K$_2$ThTe$_3$ (C2/m, No. 12) by ML-r2SCAN+rVV10 shifted to the HSE06 gap -> predicted absorption onset energy minus bandgap 0.25 eV
K2Ti11FeSbO27 (R3) by ML-r2SCAN shifted to the HSE06 gap -> predicted absorption onset energy minus bandgap 0.08 eV